Estimates for ideal, clean interfaces

Fm-3m TbAs(100) on Fm-3m CoO(100) / surrogate r2SCAN+rVV10 (remark: this method failed a lab check: work of separation) / ideal work of separation 1.13 J/m²